These calculated values have been blurred a little, so none is exact

approximate HSE06 hybrid DFT predicts that As on N's site next to P on N's site in wurtzite GaN (P63mc) has a binding energy of the complex (energy cost of separating the pair) for As_N⁺ + P_N⁺ -> (As_N-P_N)²⁺ of 1.67 eV.